According to ML-r²SCAN, Pd13Cu2 in P-1 has a bulk-to-shear modulus ratio of 3.4.
According to ML-HSE, Sr2Bi2Se2S3 in P-3m1 has a predicted direct gap Eg,dir with spin-orbit coupling included of 0.8 eV.
According to ML-HSE, the (0 0 1) facet of Ba2Zn2TeSe3 in C2 (from the bulk band edges) has an electron affinity χ of 2.9 eV.
At the ML-r2SCAN+rVV10 and r2SCAN level, KSrP in P-62m shows a maximum harvesting FOM (e31,f)²/(ε_0ε_r) of 0.3 GPa.
At the ML-r2SCAN+rVV10 level, BiGeSe4 in P21/c shows a highest longitudinal-optic mode frequency at the Brillouin zone centre of 298 cm^-1.
At the ML-HSE level, Na4Y3Sc4BO14 in P-1 shows an index of refraction (n) of 1.8.
At the ML-r2SCAN+U level, Zn4W2O9 in C2/c shows a total magnetic moment per atom of 0.01 μ_B/atom.
At the ML-r2SCAN+rVV10 level, C12H18Br2 in P2_1/c shows a mh* (∥ c) of 4 m0.